All results below come from a machine-learned surrogate that estimates what the named method would give; none is a calculation or measurement. Some random noise has been added.

In the ML-estimated r2SCAN description of an interface between Pb and Si(110) containing the Ru_i defect (remark: an idealized interface), the segregation energy (energy change on moving the dopant from inside the semiconductor to its most stable interface site) is -1.3 eV.
ML-estimated r2SCAN predicts the interfacial segregation energy for Sn substituting for Si where RhBi (relaxed from COD 9008914) meets Si(001) (remark: an idealized interface) to be -0.2 eV.
In the case of the Mo_i defect at the Si(110) face beneath a layer of Os (remark: an idealized interface), the energy of segregation (dopant at the optimal interface site minus dopant in the semiconductor) from ML-estimated r2SCAN is -2.1 eV.
We report the ML-estimated r2SCAN interfacial segregation energy (energy at the preferred interface site, taking the semiconductor interior as zero) for substitutional Bi at the Si(001) face beneath a layer of CaPb3 (relaxed from COD 5910096) (remark: an idealized interface) as -2.08 eV.
For the P-on-Si substitution where amorphous Al2O3 meets Si3Ge(001) (remark: an idealized interface; a learned potential made the glass), the interfacial segregation energy (energy at the preferred interface site, taking the semiconductor interior as zero) at the ML-estimated r2SCAN level of theory is about -1.0 eV.
For the segregation energy per atom (most stable interface position minus a position inside the semiconductor) for a substitutional B atom at the interface of Si(111) with an overlayer of PdGe (remark: an idealized interface), the ML-estimated r2SCAN value is about -0.74 eV.
For substitutional Zn on the Si site at the interface between VRh (relaxed from COD 1523175) and Si(001) (remark: an idealized interface), we find the ML-estimated r2SCAN bulk-to-interface segregation energy to be -2.3 eV.
The ML-estimated r2SCAN value of the segregation energy (dopant energy at the best interface site minus that inside the semiconductor) for vanadium at an interstitial site at the buried interface of YGa6-covered Si(111) (remark: an idealized interface) is -1.5 eV.
Evaluating the bulk-to-interface transfer energy (dopant energy at the best interface site minus that in the semiconductor) for a single Co interstitial at the SiGe(001) face beneath a layer of amorphous Ti0.8B0.2O1.63N0.18 (remark: an idealized interface; a learned potential made the glass) with ML-estimated r2SCAN gives -0.2 eV.
The ML-estimated r2SCAN number for the interfacial segregation energy (energy at the preferred interface site, taking the semiconductor interior as zero) of C occupying one Si site at the interface of Si(111) with an overlayer of Hf5Si3 (remark: an idealized interface) is -1.30 eV.
The dopant segregation energy for a substitutional Be atom located at the Si(001)/amorphous Ga0.7La0.3O1.5 boundary (remark: an idealized interface; a learned potential made the glass), according to ML-estimated r2SCAN, is -1.09 eV.
The ML-estimated r2SCAN prediction for the segregation energy per atom (most stable interface position minus a position inside the semiconductor) of C at an interstitial site at the buried interface of Nb5Si3-covered Ge(001) (remark: an idealized interface) is -3.60 eV.
